Surrogate-model predictions

Task: estimate the estimated r2SCAN+rVV10 result for CoSn(0001)/Pd<sub>3</sub>S(001).
Answer: work of separation per unit area 2.7 J m⁻²

Q: What does estimated r2SCAN+rVV10 give for VRh<sub>3</sub>(100)/Cu<sub>2</sub>WS<sub>4</sub>(001) (remark: this method failed a lab check: work of separation)?
A: The work of separation per unit area is 2.2 J m⁻².

Q: What does estimated r2SCAN+rVV10 give for Fm-3m Pd(110) on P63/mmc Be(0001)?
A: The work of separation per unit area is 4.2 J m⁻².

Task: estimate the estimated r2SCAN+rVV10 result for HfSe<sub>3</sub>(001)/Na<sub>2</sub>S(110).
Answer: work of separation per unit area 0.3 J m⁻²

Task: estimate the estimated r2SCAN+rVV10 result for I4/mcm TiSb2(110) on Fm-3m CaTe(100) (remark: this method failed a lab check: work of separation).
Answer: work of separation per unit area 0.5 J m⁻²

Q: What does estimated r2SCAN+rVV10 give for P4/mmm NbRu(111) on P4/nmm CaHBr(001) (remark: this method failed a lab check: work of separation)?
A: The work of separation per unit area is 0.5 J m⁻².

Task: estimate the estimated r2SCAN+rVV10 result for TlBr(110)/Y<sub>2</sub>Ti<sub>2</sub>O<sub>7</sub>(110).
Answer: work of separation per unit area 0.5 J m⁻²

Task: estimate the estimated r2SCAN+rVV10 result for MgMoN<sub>2</sub>(0001)/monoclinic HfZrO<sub>4</sub>(102) [ferroelectric hafnia (210)].
Answer: work of separation per unit area 2 J m⁻²

Q: What does estimated r2SCAN+rVV10 give for hexagonal Si<sub>3</sub>N<sub>4</sub>(0001)/cubic ZnS(111)A?
A: The work of separation per unit area is 1.6 J m⁻².

Task: estimate the estimated r2SCAN+rVV10 result for cubic GeTe(110)/LaOF(001).
Answer: work of separation per unit area 0.4 J m⁻²

Task: estimate the estimated r2SCAN+rVV10 result for Fd-3m Bi2Ru2O7(111) on P-3m1 HfS2(0001) (remark: this method failed a lab check: work of separation).
Answer: work of separation per unit area 0.8 J m⁻²

Task: estimate the estimated r2SCAN+rVV10 result for I4/mcm Hf2Si(001) on I4/mmm Ba2ZrO4(001) (remark: this method failed a lab check: work of separation).
Answer: work of separation per unit area 1.4 J m⁻²

Task: estimate the estimated r2SCAN+rVV10 result for Y<sub>5</sub>Ge<sub>3</sub>(0001)/Os(0001).
Answer: work of separation per unit area 3.3 J m⁻²

Task: estimate the estimated r2SCAN+rVV10 result for Pd(111)/SrSn(010).
Answer: work of separation per unit area 2.3 J m⁻²

Task: estimate the estimated r2SCAN+rVV10 result for VTc(110)/BaTe<sub>3</sub>(100) (remark: this method failed a lab check: work of separation).
Answer: work of separation per unit area 2.6 J m⁻²

Q: What does estimated r2SCAN+rVV10 give for P4/mbm Ta3B2(100) on C2/m AlNbO4(110) (remark: this method failed a lab check: work of separation)?
A: The work of separation per unit area is 2.4 J m⁻².

Task: estimate the estimated r2SCAN+rVV10 result for CuAu<sub>3</sub>(100)/V<sub>8</sub>N(100).
Answer: work of separation per unit area 4.2 J m⁻²

Q: What does estimated r2SCAN+rVV10 give for Dy(0001)/LiGa(100)?
A: The work of separation per unit area is 2.1 J m⁻².

Task: estimate the estimated r2SCAN+rVV10 result for V<sub>3</sub>Sb(100)/Pd(100).
Answer: work of separation per unit area 4.4 J m⁻²

Q: What does estimated r2SCAN+rVV10 give for Ti<sub>5</sub>Te<sub>4</sub>(100)/ScB<sub>12</sub>(110)?
A: The work of separation per unit area is 1.5 J m⁻².

Q: What does estimated r2SCAN+rVV10 give for Hf<sub>5</sub>Ge<sub>3</sub>(10-10)/Bi<sub>2</sub>In<sub>4</sub>S<sub>9</sub>(001) (remark: this method failed a lab check: work of separation)?
A: The work of separation per unit area is 3.2 J m⁻².

Q: What does estimated r2SCAN+rVV10 give for CrB<sub>4</sub>(100)/RuAl(110)?
A: The work of separation per unit area is 4.7 J m⁻².

Task: estimate the estimated r2SCAN+rVV10 result for TiTc(111)/PtSn<sub>2</sub>(111).
Answer: work of separation per unit area 4.1 J m⁻²

Q: What does estimated r2SCAN+rVV10 give for TiIr<sub>3</sub>(111)/TaN(11-20) (P-62m)?
A: The work of separation per unit area is 3.1 J m⁻².